## Ti₂Ir₂Au in P-62m
ML-r2SCAN results
interband contribution to ε_2 at 1.25 eV: 28

## Zr₂MnNi₂W in Cm
ML-r2SCAN results
interband contribution to ε_2 at 1.25 eV: 41

## Sc2Hf2O3 in C2/m
ML-r2SCAN results
interband contribution to ε_2 at 1.25 eV: 18

## Ca₂Pt₃Bi₄ in Cmce
ML-r²SCAN+rVV10 results
interband contribution to ε_2 at 1.25 eV: 31